Machine-learning estimates, not calculations

P-3m1 CaMg2As2(10-11) on Cmcm KCuO2(010)
functional: estimated r2SCAN+rVV10
work of separation: 0.72 J/m²

Fm-3m YH2(111) on Fm-3m Pd(111)
functional: estimated r2SCAN+rVV10
work of separation: 3.39 J/m²

Co(0001) on V-ended SrVO3(001) (cubic perovskite structure)
functional: estimated r2SCAN+rVV10
remark: this method has passed no lab check, and failed one on pairs that react
work of separation: 1.97 J/m²

Pm-3m ThRh3(110)/I4/mmm VNi3(001)
functional: estimated r2SCAN+rVV10
work of separation: 5.02 J/m²

P4/mmm SrNb4O6(001)/I4/m Ga2Te5(121)
functional: estimated r2SCAN+rVV10
remark: this method failed a lab check: work of separation
work of separation: 1.16 J/m²

Be(0001) on a CoSi(110) (FeSi structure) substrate
functional: estimated r2SCAN+rVV10
remark: this method has passed no lab check, and failed one on pairs that react
work of separation: 2.52 J/m²

Cmcm HfSi2(021)/Pnma YScO3(100)
functional: estimated r2SCAN+rVV10
remark: this method failed a lab check: work of separation
work of separation: 1.31 J/m²

Fm-3m Co2FeAl(110) on Im-3m Fe(100)
functional: estimated r2SCAN+rVV10
work of separation: 4.44 J/m²

P-4m2 Ga2AsP(112) [zincblende (110)] on Pnma GdScO3(100)
functional: estimated r2SCAN+rVV10
work of separation: 1.46 J/m²

Pm-3m MgPd(110)/Cmcm TiSi2(021)
functional: estimated r2SCAN+rVV10
work of separation: 2.42 J/m²

P-3m1 Ti2O(0001) on P63/mmc MgMoN2(10-10)
functional: estimated r2SCAN+rVV10
remark: this method failed a lab check: work of separation
work of separation: 2.82 J/m²

Im-3m Cr(110)/P-4m2 AlInP2(100) [zincblende (110)]
functional: estimated r2SCAN+rVV10
remark: this method failed a lab check: work of separation
work of separation: 2.65 J/m²